P6/mmm SrAg5(0001) on P63mc BeO(10-10) by ML-r2SCAN+rVV10 with HSE06 band edges (remark: this method failed a lab check) => Schottky barrier height for electrons 4.69 eV
P4/nmm HfSiS (001)/Fm$\bar{3}$m KBr (100) interface by ML-r2SCAN+rVV10 with HSE06 band edges (remark: this method failed a lab check) => Schottky barrier height for electrons 3.55 eV